Estimated by a model fitted to DFT

compound, theory, remark, work of separation [J/m²]
HfTe5(010)/Al(100) junction, estimated r2SCAN+rVV10, -, 0.5
Cmcm Zr3AlN(021) on Immm Sr2PdO3(001), estimated r2SCAN+rVV10, this method failed a lab check: work of separation, 1.7
Pm-3n Mo3Si(110) on P3121 GeO2(10-11), estimated r2SCAN+rVV10, this method failed a lab check: work of separation, 3.1
Hf3Te2(001)/Tl(10-10) junction, estimated r2SCAN+rVV10, -, 0.5
AlB2(0001)/ScAlN2(100) [wurtzite (11-20)] junction, estimated r2SCAN+rVV10, this method failed a lab check: work of separation, 2
Fm-3m MgO(100) on Fm-3m MgS(100), estimated r2SCAN+rVV10, -, 0.5
Pm-3m SrTiO3(100) on F-43m TiPtGe(100), estimated r2SCAN+rVV10, -, 1.5
ThO2(110)/Ta(110) interface, estimated r2SCAN+rVV10, this method failed a lab check: a work of adhesion's change between two substrates, 1.6